Estimated by a model fitted to DFT

hexagonal Cd (0001) grown on tetragonal Ba2SnO4 (001)
functional: surrogate r2SCAN+rVV10
remark: this method failed a lab check: work of separation
interface separation energy: 0.6 J/m²

cubic Cs2SnCl6 (100) grown on rhombohedral SbI3 (10-11)
functional: surrogate r2SCAN+rVV10
interface separation energy: 0.19 J/m²

R-3m PdCoO2(01-12) on I4/mmm Gd2BiO2(103)
functional: surrogate r2SCAN+rVV10
interface separation energy: 1.9 J/m²

Fddd TiGe2(010) on I-42d AgInSe2(110)
functional: surrogate r2SCAN+rVV10
remark: this method failed a lab check: work of separation
interface separation energy: 0.97 J/m²

ζ-Fe2N-structured W2C (101)/Al (111) interface
functional: surrogate r2SCAN+rVV10
remark: this method has passed no lab check, and failed one on pairs that react
work of interfacial separation per unit area: 3.4 J/m²

cubic Rh (110) grown on GaSe (0001) [P-6m2]
functional: surrogate r2SCAN+rVV10
remark: this method failed a lab check: work of separation
interface separation energy: 1.23 J/m²

tetragonal TiAl3 (001) grown on monoclinic NbAs2 (20-1)
functional: surrogate r2SCAN+rVV10
interface separation energy: 2.91 J/m²

cubic Ir (111) grown on tetragonal Ta2B (001)
functional: surrogate r2SCAN+rVV10
interface separation energy: 6.19 J/m²

cubic GaP (100) grown on cubic BeTe (100)
functional: surrogate r2SCAN+rVV10
interface separation energy: 1.5 J/m²

tetragonal NbPd3 (112) grown on hexagonal BaAg5 (10-10)
functional: surrogate r2SCAN+rVV10
interface separation energy: 2.31 J/m²

tetragonal Nb5Se4 (110) grown on hexagonal NbN (10-10)
functional: surrogate r2SCAN+rVV10
interface separation energy: 1.13 J/m²

Pm-3m TmAu(110) on R-3c Zr3O(10-11)
functional: surrogate r2SCAN+rVV10
interface separation energy: 2.66 J/m²